These calculated values have been blurred a little, so none is exact.

This section concerns C on B's site next to a vacancy of B in BN (F-43m), whose transition level above valence band (-1/-2) in approximate r2SCAN meta-GGA is about 2.41 eV.
For the v_In–v_O pair in bixbyite In₂O₃ (No. 206), the binding energy (positive if they attract) (between neutral defects) expected from approximate HSE06 hybrid DFT is about 3.04 eV.
Note that the approximate r2SCAN meta-GGA top of the highest hop in which the guest moves for v_N-mediated P_N diffusion in AlN (aluminum nitride) (No. 186, wurtzite, q=+1) is about 3.99 eV.
The approximate HSE06 hybrid DFT transition level below conduction band (0/-1) for the F_O–v_Mg pair in periclase (MgO) is about 5.84 eV.
For the energy relative to the main interface site (in place of Si, in the interior of Si) of Sb in place of Ge or Si at the interface of Ge on Si(111) (1.95×10¹⁴ per cm²), approximate r2SCAN meta-GGA yields about -0.01 eV.
The hole barrier from the lower sheet into the upper that approximate r2SCAN+rVV10 with HSE06 band edges assigns to a vertical BiOCl/HfNBr heterostructure of monolayers (remark: this method failed a lab check: barrier for holes) is 1.12 eV.
The value we adopt for the approximate HSE06 hybrid DFT transition level below conduction band (-2/-3) of the v_O–v_Sc pair in C-type Sc₂O₃ is about 0.21 eV.
The valence offset (film less substrate) that approximate r2SCAN+rVV10 with HSE06 band edges assigns to ZnSiO₃ (100)/SiS₂ (100) is -0.07 eV.
